1. SrNiIn intermetallic (Pnma), (1 0 2) facet: ML-DFT (r2SCAN) workfunction 2.8 eV
2. YIn on top of CdS(10-10): ML-DFT (r2SCAN) interfacial energy per unit area (γ_int) -1.9 J/m²
3. La₂Ir₄ZnSn₃ intermetallic (Cccm), neutral La-site vacancy (VLa), μ_La at the La-rich limit: ML-DFT (r2SCAN) E_form 4.5 eV
4. MoSi₂(110) (molybdenum disilicide type) covered by Pd(111): ML-r2SCAN+rVV10 (remark: this method failed a lab check) interfacial cleavage energy 4.4 J/m²
5. LiF(001) (rock salt type) covered by NiAl(110): ML-r2SCAN+rVV10 (remark: this method failed a lab check) interfacial cleavage energy 0.3 J/m²
6. C16H6O8Pb2 (C2/m), Cl on O's site: ML-r2SCAN+rVV10 with HSE06 band edges (remark: further charges may be stable) (+/0) level relative to the valence band maximum 2.1 eV
7. Si₂IrIn (3 1 1) surface (Fm-3m): ML-DFT (r2SCAN) workfunction 4.4 eV
8. Ba₃SiO₅(112)/InP(110) heterojunction: ML-r2SCAN+rVV10 with HSE06 band edges ΔEv (film relative to the substrate) -0.1 eV
9. Al₃YBaSiO₃N₄ (P6₃mc): ML-r2SCANh ion-clamped dielectric constant 4.0
10. strontium silver aluminum oxide (Sr₂AgAlO₄) (P3m1), (10-10) facet: ML-DFT (r2SCAN) surface energy σ 0.8 J/m²
11. ThSr₂Si₄O₁₂ (P4/nbm): ML-r2SCAN+U and HSE06 static relative permittivity 9
12. TaB₂(10-11) covered by Ta₃S₂(010): ML-r2SCAN+rVV10 (remark: this method failed a lab check) work of separation (WoS) 0.7 J/m²